Estimates for ideal, clean interfaces

1. SiO2 (001) [P4_32_12]/CaWO4 (001) [I4_1/a] interface: ML-estimated r2SCAN+rVV10 work of separation 2.23 J/m²